ML estimates (not first-principles results).

crystal & functional & remark & formation energy E_f [eV per atom] \\
\hline
melt-quenched amorphous Ge₀.₇₄W₀.₂₆O₂.₂₆ & ML-r2SCAN+rVV10 & a learned potential made the glass & -1.85 \\